Estimates, from a fitted model

For each compound: ML-estimated band gap [eV]; ML-estimated average volume per atom [Å³]; ML-estimated bulk modulus K [GPa]; ML-estimated highest phonon frequency [THz]
Ba6La3Sm4Ta3S24: 1.76 25 62 11.4
AgBiP1.92As0.08Se6: 1.39 25 31 13.8
Cs2PrP2S7 (P21/c, No. 14): 3.12 29 20 17.7
Na4CdSb0.6As1.4: 1.05 28 25 7.63
YTlSe2: 1.54 28 42 5.29
CaMg1.55Zn0.45N2: 2.85 13.3 100 18.2
Cs2CuCl2.44Br1.56: 1.96 34 15 9.15
Pr1.7Nd0.3Si2O7: 6.21 13.1 120 30.3
BaZnSeO: 3.33 22 58 17.2
HfSe1.59S0.41: 1.34 24 37 8.61
Zn0.6Cd0.2In2.1Ag0.1Te4: 1.14 33 30 5.79
Cd0.92Cu0.08S: 2.15 24 60 9.27
Pb0.8Ca0.2S: 1.18 26 53 6.70
InRe3IO10: 2.45 17.4 35 29.0
Al0.64In0.13La0.23N: 3.50 12.7 150 24.8
Ba2As1.05Sb0.95S5: 1.95 28 30 12.0
Cs4W2Cl10O: 1.35 30 16 16.6
Pr2Se3.76S0.24O11: 4.56 15.1 44 28.4
Hf0.5Ge0.5Se2: 1.27 24 40 8.48
Zr0.69Ta1.31N3.03O0.12: 1.72 11.2 260 25.8
K2Sb4S6.86Te0.14: 1.78 27 21 10.1
CuGa0.26Al0.74Se2 (I-42d, No. 122): 2.29 22 73 11.2
SrGaO(AlO3): 5.67 14.2 90 26.1
K2Bi2Sb2O7: 2.79 18.9 29 20.3